Estimates for ideal, clean interfaces

- cubic La(111)/CoGa(110) interface: ML-predicted r2SCAN+rVV10 work of separation 2.77 J/m²
- Cu2O(111)/AlN(10-10) interface: ML-predicted r2SCAN+rVV10 work of separation 2.6 J/m²
- ScB12(110)/cubic ZnS(110) interface: ML-predicted r2SCAN+rVV10 (remark: this method failed a lab check: work of separation) work of separation 1.78 J/m²
- orthorhombic CsPbBr3(010)/OsP2(101) interface: ML-predicted r2SCAN+rVV10 work of separation 0.65 J/m²
- PdTe2(0001)/Mo3Te4(01-12) interface: ML-predicted r2SCAN+rVV10 work of separation 0.38 J/m²
- CoSi2(111)/cubic C(111) interface: ML-predicted r2SCAN+rVV10 (remark: this method failed a lab check: work of separation) work of separation 4.78 J/m²
- Nb3Si(110)/Cu(110) interface: ML-predicted r2SCAN+rVV10 work of separation 3.95 J/m²
- P63/mmc Ta2AlC(0001) on Cmce P(010): ML-predicted r2SCAN+rVV10 (remark: this method failed a lab check: work of separation) work of separation 3.07 J/m²
- C2/m Zn2V2O7(110) on Pnma CaH2(001): ML-predicted r2SCAN+rVV10 work of separation 0.95 J/m²
- Ti2AlC(0001)/YbPd(111) interface: ML-predicted r2SCAN+rVV10 work of separation 3.56 J/m²
- Pb2O3(10-1)/ZrOS(110) interface: ML-predicted r2SCAN+rVV10 work of separation 1.3 J/m²
- In(001)/TiSi2(021) [Cmcm] interface: ML-predicted r2SCAN+rVV10 work of separation 1.4 J/m²
- trigonal SiO2(10-10)/InOF(101) interface: ML-predicted r2SCAN+rVV10 work of separation 2.4 J/m²
- Ni3N(0001)/PrSF(001) interface: ML-predicted r2SCAN+rVV10 (remark: this method failed a lab check: work of separation) work of separation 2.03 J/m²
- SrHg(110)/perovskite CaSnO3(100) interface: ML-predicted r2SCAN+rVV10 (remark: this method failed a lab check: work of separation) work of separation 2.02 J/m²
- Hf(0001)/TiC(100) interface: ML-predicted r2SCAN+rVV10 work of separation 3.7 J/m²
- Ta2C(01-11)/Nb3Ge(111) interface: ML-predicted r2SCAN+rVV10 work of separation 3.84 J/m²
- AlB2(10-12)/Mn5Ge3(10-10) interface: ML-predicted r2SCAN+rVV10 work of separation 2.38 J/m²
- Sn(100)/OsO2(110): ML-predicted r2SCAN+rVV10 (remark: this method has passed no lab check, and failed one on pairs that react) work of separation 1.79 J/m²
- TaMoN(001)/hexagonal C(0001) interface: ML-predicted r2SCAN+rVV10 work of separation 0.6 J/m²
- Pnma Ir3Si4(100) on R-3m RbDyO2(10-14): ML-predicted r2SCAN+rVV10 (remark: this method failed a lab check: work of separation) work of separation 1.27 J/m²
- Pm-3m LaZn(110) on P-4m2 InGaAs2(100) [zincblende (110)]: ML-predicted r2SCAN+rVV10 (remark: this method failed a lab check: work of separation) work of separation 1.84 J/m²
- Y2C(10-14)/Ca2ZnN2(001) interface: ML-predicted r2SCAN+rVV10 (remark: this method failed a lab check: work of separation) work of separation 2.32 J/m²
- CrB(111)/ZrAl3(001) interface: ML-predicted r2SCAN+rVV10 work of separation 3.64 J/m²
- C2/m Ca3V2O8(201) on R-3m Sr3P2O8(01-15): ML-predicted r2SCAN+rVV10 work of separation 1.73 J/m²
- ZrH2(101)/Co2MnGe(110) interface: ML-predicted r2SCAN+rVV10 work of separation 2.77 J/m²
- Te2SO7(110)/ZnF2(101) interface: ML-predicted r2SCAN+rVV10 work of separation 0.74 J/m²
- Pm-3m YbIn(110) on I-4 ZnAl2Se4(100): ML-predicted r2SCAN+rVV10 (remark: this method failed a lab check: work of separation) work of separation 1.13 J/m²
- Fddd TiGe2(010) on R-3m Bi(0001): ML-predicted r2SCAN+rVV10 work of separation 0.67 J/m²
- Cs2O(0001)/SrF2(111) interface: ML-predicted r2SCAN+rVV10 work of separation 0.22 J/m²
- HfN(100)/InAs(110) interface: ML-predicted r2SCAN+rVV10 (remark: this method failed a lab check: work of separation) work of separation 1.39 J/m²
- GdSb(100)/LuPd(100) interface: ML-predicted r2SCAN+rVV10 work of separation 2.05 J/m²